Machine-learning estimates, not calculations

Task: estimate the ML-r²SCAN+rVV10 result for P-3m1 Sb2Te(0001) on P6/mmm YB2(11-20).
Answer: interface separation energy 1.39 J/m^2